# Learned estimates of DFT results

Compound, Space group, Method, Result
B in the Ti matrix (T = 750 K), -, ML-DFT-r2SCAN, segregation free energy at grain boundaries (ΔF_seg) -0.35 eV
Co1 S6 Ta3(0001) surface, "P6₃22, no. 182", an ML model of the study of adsorption in HSE06 (starting from r²SCAN's structures), N adsorption energy (HSE06) 1.33 eV
Cu(001) on Li3PO4(010) (lithiophosphate structure), -, ML-r²SCAN+rVV10 with HSE06 band edges, n-type Schottky barrier 4.13 eV
F1 La1 Os4 Y2(011̄5) surface, "R3̄m, no. 166", ML-DFT-r2SCAN, surface formation energy 1.41 J/m^2